Inset: Ir0.91Se1.96S0.04; ML-estimated elastic stiffness constant C12 = 83 GPa.

hexagonal FeCoTi3O8 (#186)'s ML-estimated lattice constant a is 5.641 Å.

The ML-estimated band gap of Rb0.7Cs0.3Cl equals 7.98 electron volts.

NaLi3TiPt3O10 (ML-estimated energy gap: 1.7 electronvolts)

Recall that the ML-estimated thermal conductivity of TiTeSb is 1.23 W/(m K).

Keep in mind that the ML-estimated volume per atom of orthorhombic Sm3TaS3O4 (#33) is 16.49 Å³ per atom.

Actually the ML-estimated band gap E_g of Sb1.88Cr0.12Te3 is 0.06 eV.

KNaSeO4 is characterized by an ML-estimated elastic constant C44 of 16 GPa.

-- ML-estimated C12 of Cu2GeSe4 is 12.4 GPa

What's the ML-estimated energy gap of Ga8Hg2GeAs8S4? It's 1.21 eV.

Using hexagonal CaMn2 (#194)? Its ML-estimated second-order elastic constant C44 is 45.7 GPa.

Answer: the room-temperature ML-estimated band-gap energy of CdCu2GeSe1.3S2.7 is 1.9 eV.

Correction: the ML-estimated polycrystalline Young's modulus of TmTa4C4 is 388 gigapascals.

Example 2.3. Cd(HSe)2 has an ML-estimated energy of formation of -0.28 eV atom⁻¹.

For As2.1532B2.0688C: ML-estimated thermal conductivity ≈ 1.34 W/(cm K)

The ML-estimated optical refractive index of PdCl equals 2.64.